ML-DFT (r2SCAN) gives the (041) face of AlSiTi2 in Cmcm, orthorhombic an E_vac − E_F of 4.24 eV. ML-DFT (r2SCAN) gives the (103) face of FeTc2 in I4/mmm, tetragonal an E_vac − E_F of 4.78 eV.